Surrogate-model predictions

Within ML-r²SCAN, zirconium-vacancy-assisted migration of zirconium-site rhenium in monoclinic ZrO2 (q=-1) is found to have a migration barrier of 3.28 eV.
Ru migration by the vacancy mechanism in SiC (space group P63mc) (4H, on C's site, paired with a vacancy of C, charge +1) was studied in ML-predicted r²SCAN, where its migration barrier equals 4.67 eV.